{"compound": "Ag3TeF7", "space_group": "Cmc21", "method": "ML-r2SCAN", "average electron effective mass [m0]": 1.76}
{"compound": "AuSn(0001) (P6₃/mmc)/CaGa₂As₂(101̄4) (R3̄m)", "method": "ML-r2SCAN+rVV10 with HSE06 band edges", "remark": "this method failed a lab check", "electron Schottky barrier [eV]": 0.86}
{"compound": "Nb₂CS₂/1L SnSe₂ contact", "method": "ML-r2SCAN+rVV10", "unrelaxed work of adhesion [J m⁻²]": 0.26}
{"compound": "Ti₅Sn₃/c-BN(110) Schottky contact", "method": "ML-r2SCAN with HSE06 band edges", "remark": "this method failed a lab check", "electron Schottky barrier [eV]": 3.08}
{"compound": "TlCaTeCl", "space_group": "R3m, No. 160", "method": "ML-r2SCAN+rVV10", "average electron effective mass [m0]": 0.81}
{"compound": "Y₄Ga₆GeAu", "space_group": "Cm, No. 8", "method": "ML-r2SCAN", "estimated E_gap [eV]": 0.00}
{"compound": "amorphous Zr61Si25Al10Hf4 oxide", "method": "ML-r2SCAN+rVV10", "remark": "a learned potential made the glass", "modulus of elasticity in tension [GPa]": 117}
{"compound": "Sc₆PtTe₂(101̄0) surface", "space_group": "P6̄2m, No. 189", "method": "ML-r2SCAN+rVV10", "surface energy [J m⁻²]": 0.99}